At the ML-r2SCAN+rVV10 with HSE06 band edges level, tetragonal CdGeAs₂(110) covered by cubic LiBr(110) shows a valence offset (film less substrate) of -2.72 eV.
According to ML-r2SCAN with HSE06 band edges, CuGa2 on CdTe(001) (remark: this method failed a lab check) has an electron barrier of 0.31 eV.
At the ML-HSE06 level, Rb(AgF)(Ag₂PO₄) (Pna2₁, #33) shows an electronic permittivity of 3.24.
According to ML-r2SCAN+rVV10, W₉H₁₀N₂S (P1̄, #2) has an energy of formation of -0.07 eV/atom.
According to ML-r2SCAN, the (100) surface of Be3CoSe4 (P-43m) (from the bulk band edges) has an ionization energy of 5.73 eV.
According to ML-r2SCAN, the (201) surface of Si3Be3N2P4 (Cmmm) has a surface energy of 1.16 J/m2.
At the ML-r2SCAN+U level, Yb₂Mn₅AgC₄O₁₈ (P4/mmm, #123) shows a predicted band gap of 0.00 eV.
According to ML-r2SCAN, Mn₃Al₂₂ (C2/m, #12) has a plasma frequency of 2.70 eV.